Rough figures, taken from calculations and perturbed at random.

Estimated E(1+/0) - E_VBM for the titanium–carbon complex (Ti(Si)–C(Si)) in β-Si3N4 (approximate r2SCAN): -0.1 eV.
We consider the niobium–aluminum complex (Nb(Ti)–Al(Ti)) in anatase TiO2, for which the approximate HSE06 binding energy Eb (neutral defects, positive if bound) is about 3.24 eV.
Note on substitutional S on the As site at the Al0.5Ga0.5As/GaAs(001) interface (impurity sheet density 0.78×10¹⁴ cm⁻²): interfacial segregation energy relative to bulk GaAs with approximate r2SCAN is -0.1 eV.
The table lists the approximate HSE06 binding energy Eb (EF at the VBM, positive if bound) for Al on Si's site next to a vacancy of N in β-Si3N4 (P63/m) as 2.14 eV.
Evaluating the valence-band offset ΔEv (barrier for holes) for the a-Ga0.7Ba0.3O1.35/4H-SiC interface (remark: a learned potential made the glass) with approximate r2SCAN with hybrid band edges gives 2.77 eV.
We report the approximate HSE06 binding energy Eb ((N(O)–V(Al))[4+] formed from N(O)[3+] + V(Al)[1+], positive if bound) for the vacancy–nitrogen complex (V(Al)–N(O)) in theta-Al2O3 (remark: N_O–v_Al(+4) may not be converged; N_O–v_Al can rearrange into a lower defect; the host may rearrange around v_Al(+1)) as about 6.7 eV.
For B_Ga or B_In at the In0.5Ga0.5P/GaAs(001) interface (impurity sheet density 1.56×10¹⁴ cm⁻²), the change in the band discontinuities ΔEv and ΔEc (In0.5Ga0.5P minus GaAs) at the approximate r2SCAN level of theory is 0.01 eV.
Approximate r2SCAN puts the segregation energy normalised per defect for a Σ17(410) grain boundary in Mo with O at interstitial site 1 and S at the tight substitutional site at about -2.27 eV.
Based on approximate r2SCAN, the migration energy in the (0 0 1) plane for interstitial vanadium diffusion in WS2 (P6_3/mmc, #194, bulk 2H, charge state +2, unpaired electrons: 3) (remark: r2SCAN's barrier changed by -0.15 eV from the smaller supercell to the larger, so it may not be converged in the cell's size) is estimated at 1.25 eV.
Question: For the zirconium–titanium complex (Zr(Ga)–Ti(Ga)) in monoclinic Ga2O3, what is the binding energy Eb (EF at midgap, positive if bound) in approximate HSE06? Answer: about -0.2 eV.
